{"formula": "Ti6Sn3PN2", "sg": "Cm", "xc": "ML-r2SCAN", "ω_p,max [eV]": 4.22}
{"formula": "Y6ZnSi2", "sg": "Immm", "xc": "ML-r2SCAN", "ω_p,max [eV]": 1.52}
{"formula": "Zr3MnAl3Ni2Ir2Ru", "sg": "P4/nmm", "xc": "ML-r2SCAN", "ω_p,max [eV]": 2.65}
{"formula": "La6Pt2Sb", "sg": "Immm", "xc": "ML-r2SCAN", "ω_p,max [eV]": 1.89}
{"formula": "BaRhPtZn", "sg": "Pmmn", "xc": "ML-r2SCAN", "ω_p,max [eV]": 4.07}
{"formula": "Ti7In4NiN4", "sg": "Immm", "xc": "ML-r2SCAN", "ω_p,max [eV]": 3.14}
{"formula": "FeNbGe", "sg": "I4/mmm", "xc": "ML-r2SCAN", "ω_p,max [eV]": 3.75}
{"formula": "Cu2Ag3Ru2", "sg": "Cmmm", "xc": "ML-r2SCAN", "ω_p,max [eV]": 6.29}
{"formula": "Ca2BiAgC", "sg": "P4/mmm", "xc": "ML-r2SCAN", "ω_p,max [eV]": 6.34}
{"formula": "LaNiGe2", "sg": "P4/mmm", "xc": "ML-r2SCAN", "ω_p,max [eV]": 4.69}
{"formula": "TiNb2B6", "sg": "R-3m", "xc": "ML-r2SCAN", "ω_p,max [eV]": 6.68}
{"formula": "La39Mg26Hg6Au4", "sg": "P1", "xc": "ML-r2SCAN", "ω_p,max [eV]": 1.56}
{"formula": "InRuSi", "sg": "P-62m", "xc": "ML-r2SCAN", "ω_p,max [eV]": 3.98}
{"formula": "KMo4S8", "sg": "P-1", "xc": "ML-r2SCAN", "ω_p,max [eV]": 1.53}
{"formula": "BaScCuSi3", "sg": "Fmmm", "xc": "ML-r2SCAN", "ω_p,max [eV]": 3.21}
{"formula": "ScPt2Cu3", "sg": "P6/mmm", "xc": "ML-r2SCAN", "ω_p,max [eV]": 5.45}
{"formula": "TiNi5", "sg": "P6/mmm", "xc": "ML-r2SCAN", "ω_p,max [eV]": 4.15}
{"formula": "SrPt2SbGe", "sg": "P4/nmm", "xc": "ML-r2SCAN", "ω_p,max [eV]": 5.20}
{"formula": "Ti4Zn5Cr", "sg": "P4/m", "xc": "ML-r2SCAN", "ω_p,max [eV]": 3.19}
{"formula": "Mg15AlSn7B35Pd", "sg": "Pbam", "xc": "ML-r2SCAN", "ω_p,max [eV]": 4.62}
{"formula": "La3Pt12Sb", "sg": "P4/mmm", "xc": "ML-r2SCAN", "ω_p,max [eV]": 3.09}
{"formula": "Tb5Ge3B", "sg": "C2/m", "xc": "ML-r2SCAN", "ω_p,max [eV]": 2.40}
{"formula": "ZnTaCAs", "sg": "P63mc", "xc": "ML-r2SCAN", "ω_p,max [eV]": 2.91}
{"formula": "YAgAs2", "sg": "I4/mmm", "xc": "ML-r2SCAN", "ω_p,max [eV]": 6.01}
{"formula": "La3Rh2Ga3Ge", "sg": "P-62m", "xc": "ML-r2SCAN", "ω_p,max [eV]": 3.40}
{"formula": "BaYPt2P2", "sg": "P-3m1", "xc": "ML-r2SCAN", "ω_p,max [eV]": 4.86}
{"formula": "Zr12Ti6SiGe2N3", "sg": "R-3m", "xc": "ML-r2SCAN", "ω_p,max [eV]": 1.98}
{"formula": "Zr6VSiNi3Sb7", "sg": "P-31m", "xc": "ML-r2SCAN", "ω_p,max [eV]": 2.19}
{"formula": "Ca2Au4As5", "sg": "I4/mmm", "xc": "ML-r2SCAN", "ω_p,max [eV]": 4.40}
{"formula": "Ag2Al5", "sg": "C2/m", "xc": "ML-r2SCAN", "ω_p,max [eV]": 8.70}
{"formula": "Ti6AuRu2", "sg": "Pm", "xc": "ML-r2SCAN", "ω_p,max [eV]": 2.90}
{"formula": "Y4VAs3", "sg": "P-31m", "xc": "ML-r2SCAN+rVV10", "ω_p,max [eV]": 1.97}